Ag₂CdSiTe₃S (space group #8) was studied in ML-r2SCAN and r2SCAN+rVV10, where its ion-clamped dielectric constant equals 8.4.